Output of a DFT surrogate for real and hypothetical materials (not first-principles results).

According to ML-r²SCAN, amorphous SiO2/HfO2 with an oxide layer of 50% P and 50% Nb (remark: a learned potential made the glass; this method failed a lab check; the HfO2 is largely crystalline) has a threshold voltage shift of -0.392 V. According to ML-HSE06, the (110) surface of BaSrZrO4 (I4mm) (from the bulk band edges) has an IP of 6.23 eV. At the ML-r²SCAN level, C in Al at 450 K shows a grain boundary segregation free energy of -0.51 eV. According to ML-r2SCAN+rVV10, a-Ga10S67Sb7Sn16 (remark: a learned potential made the glass) has a gravimetric density of 3.65 g/cm^3. According to ML-PBE0, SrMg2O3 (Immm) (remark: without LO-TO splitting) has a highest-frequency Γ mode without LO–TO splitting of 615 1/cm. At the ML-r²SCAN level, a (001) slab of BaCaAl2NiS6 (Imma) shows a γ_surf of 0.52 J/m^2. At the ML-r²SCAN level, CsNaAgPS4 (I-4) shows a CBM effective mass of 0.68 m₀. According to ML-r2SCAN+rVV10, a (211) slab of CaMg3TiGeO8 (Pm-3m) has an IP of 6.16 eV. At the ML-r2SCAN with HSE06 band edges level, Cr_Si in SiO2 (P3_221) (remark: further charges may be stable) shows an acceptor level (0/-) above Ev of 5.20 eV. According to ML-r²SCAN, AlNi on amorphous SiO2 (remark: a learned potential made the glass) has a W_sep (unrelaxed) of 0.60 J/m^2. According to ML-r2SCAN+rVV10 with HSE06 band edges, trigonal HfS2(0001) on top of tetragonal CuGaSe2(101) has a valence-band edge of HfS2 above that of CuGaSe2 of -1.06 eV. At the ML-r²SCAN level, LiLa3GeS7 (P6_3) shows an incompressibility of 60 GPa. At the ML-r²SCAN level, SrZn2AlGe (Cmmm) shows a plasma energy ħω_p of 4.61 eV. According to ML-r2SCAN+rVV10, RaAg2SiSe4 (I222) has a shear modulus μ of 16.1 GPa. At the ML-r²SCAN level, Mo2ReIr2Ge3 (P3m1) shows a ΔHf of -0.08 eV atom⁻¹. At the ML-r²SCAN level, a crystalline Mo3TiC4 gate on a-HfSiO4 (remark: a learned potential made the glass) shows a W_sep (unrelaxed) of 0.76 J/m^2. At the ML-r²SCAN level, a (001) slab of Mg2Ru3O8 (C2/m) shows a γ_surf of 1.00 J/m^2. According to ML-HSE06 + SOC, the CdSTe (6.25% Te)/Hg0.3125Zn0.6875S0.5Se0.5 heterojunction, strained to GaAs (110) (remark: this method failed a lab check) has a valence-band edge of CdS0.9375Te0.0625 above that of Hg0.3125Zn0.6875S0.5Se0.5 of -0.09 eV. At the ML-r2SCAN+rVV10 level, K16Sr3Cd2Pb3Cl32 (P1) shows an effective mass of holes of 9.9 m₀. According to ML-r²SCAN, NdBeB2ON3 (P31c) has an effective mass of holes of 1.07 m₀. According to ML-RPBE, the (110) surface of ZnBa2S4 (Fd-3m) has an OH adsorption energy using the revised PBE functional of Hammer, Hansen and Nørskov of 0.21 eV. According to ML-r2SCAN+rVV10, Fr2KTlCl6 (Fm-3m) has an effective mass of holes of 3.14 m₀. According to ML-r²SCAN, Mn6Rh (P-3) has an incompressibility of 92 GPa. At the ML-BEEF-vdW, on RPBE's structures level, a (130) slab of ScTi4C6 (Cmcm) shows an O adsorption energy (BEEF-vdW) of -1.84 eV. At the ML-r2SCAN+rVV10 level, Sr3ZnGe2 (Pnma) shows a shear modulus μ of 24.0 GPa. According to ML-HSE06 + SOC, the In0.625Al0.1875Ga0.1875As/GaAs heterojunction, strained to InP (110) (remark: this method failed a lab check) has a valence-band edge of In0.625Al0.1875Ga0.1875As above that of GaAs of -0.19 eV. At the ML-r²SCAN level, CsCu3O2 (P-3m1) (remark: without LO-TO splitting) shows a highest-frequency Γ mode without LO–TO splitting of 638 1/cm. At the ML-r2SCAN on a learned potential's paths level, migration of the O vacancy in InPtO4 (P2_1/c) (ion charge: -2, path: the easiest) shows a migration energy of 1.26 eV. At the ML model of a dielectric-dependent hybrid + SOC level, the Sr0.5Pb0.5HfO3/TlNbO3 heterojunction, strained to PbHf0.5Sn0.5O3 (001) (remark: this method failed a lab check) shows a conduction-band edge of TlNbO3 above that of Sr0.5Pb0.5HfO3 of -1.97 eV. At the ML-r2SCAN with HSE06 band edges level, the NiGe/AlN(0001) metal-semiconductor junction (remark: this method failed a lab check) shows a Schottky barrier Φn of 2.59 eV. According to ML-r2SCAN+rVV10 with HSE06 band edges, the cubic LiZn(100)/hexagonal CdS(10-10) interface (remark: this method failed a lab check) has a Schottky barrier Φn of 0.09 eV. According to ML-r2SCAN with hybrid band edges, the a-B0.7Ga0.3O1.5/4H-SiC insulator-semiconductor interface (remark: a learned potential made the glass; this method failed a lab check) has a conduction-band edge of B0.7Ga0.3O1.5 above that of 4H-SiC of 1.51 eV.